Surrogate-model predictions

With estimated HSE06, we obtain for a nearest-neighbor pair of an extra, interstitial N atom and a Li_i interstitial in monoclinic HfO2 a pair binding energy at total charge +2 of 0.04 eV.